ML-RPBE predicts that the (1-10) surface of CuAl (P-1) has an adsorption energy of OH by RPBE of -1.14 eV.
ML-DFT-r2SCAN gives Ca₆Nd₃Tm₃Ti₄Te₃O₂₀ (C2/c, monoclinic) an electron effective mass of 1.99 m_e.
ML-r2SCAN+rVV10 predicts that Hg2GeTe4 (C2/c) (remark: without LO-TO splitting) has a highest zone-center phonon of 222 cm-1.
ML-DFT-r2SCAN predicts that CaAgAs₂Pd (P3m1, trigonal) has a plasma frequency of 4.26 eV.